Estimates for ideal, clean interfaces

1. Pm-3m FeNi3(110) on P42/nmc ZrO2(001): surrogate r²SCAN+rVV10 (remark: this method failed a lab check: work of separation) W_sep 1.81 J m-2
2. film of Ir₃Si(001) [I4/mcm] on CrB(010) [Cmcm]: surrogate r²SCAN+rVV10 W_sep 5.44 J m-2
3. film of TaN(100) [Fm3̄m] on Zr₂Si(211) [I4/mcm]: surrogate r²SCAN+rVV10 W_sep 2.92 J m-2
4. P63/mmc Ru(10-11) on I4/mmm La2BiO2(101): surrogate r²SCAN+rVV10 W_sep 2.36 J m-2
5. film of Cu(110) [Fm3̄m] on ZrCoBi(110) [F4̄3m]: surrogate r²SCAN+rVV10 (remark: this method failed a lab check: work of separation) W_sep 2.71 J m-2
6. Im-3m Ta(100) on Pm-3m BaSnO3(100): surrogate r²SCAN+rVV10 (remark: this method failed a lab check: work of separation) W_sep 3.25 J m-2
7. Cu(111) on W5Si3(101) (W5Si3 structure): surrogate r²SCAN+rVV10 (remark: this method has passed no lab check, and failed one on pairs that react) W_sep 3.56 J m-2
8. film of SrTl(111) [Pm3̄m] on YSe(100) [Fm3̄m]: surrogate r²SCAN+rVV10 W_sep 0.85 J m-2
9. interface between Ca(111) and YF₃(001): surrogate r²SCAN+rVV10 (remark: this method failed a lab check: a work of adhesion's change between two substrates) W_sep 1 J m-2
10. film of AlB₂(101̄2) [P6/mmm] on VIr₃(100) [Pm3̄m]: surrogate r²SCAN+rVV10 W_sep 4.85 J m-2
11. film of Ag(110) [Fm3̄m] on MoB(001) [I4₁/amd]: surrogate r²SCAN+rVV10 W_sep 2.25 J m-2
12. film of DyH₂(110) [Fm3̄m] on MgGeN₂(010) [Pna2₁]: surrogate r²SCAN+rVV10 (remark: this method failed a lab check: work of separation) W_sep 1.71 J m-2
13. film of V₂C(110) [Pbcn] on Ti₂AlN(0001) [P6₃/mmc]: surrogate r²SCAN+rVV10 W_sep 4.49 J m-2
14. film of MgCu₂(100) [Fd3̄m] on Fe₂B(001) [I4/mcm]: surrogate r²SCAN+rVV10 W_sep 3.18 J m-2
15. film of HoAs(100) [Fm3̄m] on ZrS(001) [P4/nmm]: surrogate r²SCAN+rVV10 W_sep 0.71 J m-2
16. interface between Y(0001) and rutile-structured TiO₂(100): surrogate r²SCAN+rVV10 (remark: this method failed a lab check: a work of adhesion's change between two substrates) W_sep 2.62 J m-2